Surrogate-model predictions for real and hypothetical materials (not simulated directly)

| Compound | Space group | Case | Theory | E<sub>surf</sub> [J/m²] |
|---|---|---|---|---|
| Ga3VO6 | R-3 | (11-20) surface | ML-r2SCAN+U | 1.3 |
| SrZn2Ge2 | I4/mmm | (110) surface | ML-r2SCAN meta-GGA | 0.7 |
| Cu1 Li2 Mg4 O6(0001) | P-3m1 | - | ML-r2SCAN+U+rVV10 | 0.8 |
| CdCaTe2 | P-4m2 | (112) surface | ML-r2SCAN+rVV10 | 0.4 |
| Al2 O7 Ti2(010) | P-1 | - | ML-r2SCAN meta-GGA | 1.1 |
| Lu1 Rb1 S3 Zn1(021) | Cmcm | - | ML-r2SCAN+rVV10 | 0.6 |
| ZnSn2 | I4/mcm | (112) surface | ML-r2SCAN meta-GGA | 0.4 |
| Mg1 Ta2(201) | Pnma | - | ML-r2SCAN meta-GGA | 1.9 |
| Ga1 Ge1 La1 Rh2(112) | I4mm | - | ML-r2SCAN meta-GGA | 1.3 |
| Rh5Pb8 | P-1 | (110) surface | ML-r2SCAN+rVV10 | 0.8 |
| C<sub>5</sub>H<sub>11</sub>NO<sub>2</sub>S(310) | C2/c | - | ML-r2SCAN meta-GGA | 0.1 |
| Zr4ON4 | C2/m | (111) surface | ML-r2SCAN meta-GGA | 1.4 |
| YPtGe2 | Immm | (001) surface | ML-r2SCAN meta-GGA | 1.2 |
| Be1 O3 Sn1(01-18) | R-3c | - | ML-r2SCAN meta-GGA | 1.5 |
| Ca1 Eu1 F12 Sr4(103) | I4/mmm | - | ML-r2SCAN+U | 0.5 |
| Ti4CrCoRhAl | Pmm2 | (101) surface | ML-r2SCAN meta-GGA | 2.2 |